## BaTi4O9 (space group Pmmn), Cr on Ti's site
ML-r2SCAN with HSE06 band edges results
remark: further charges may be stable
transition level ε(+/0) measured from the VBM: 1.90 eV

## CaSeO$_{3}$ bilayer
ML-r2SCAN+rVV10 results
remark: this method failed a lab check
work of adhesion: 0.311 J m⁻²

## Ca$_{14}$HfCu$_{28}$Sn$_{7}$Ge$_{23}$ (space group I4/mmm, tetragonal)
ML-DFT (r2SCAN) results
E$_{form}$: -0.38 eV per atom

## Hf$_{2}$Al$_{3}$ (space group Pmmn, orthorhombic), (211) face
ML-DFT (r2SCAN) results
surface energy σ: 1.86 J m⁻²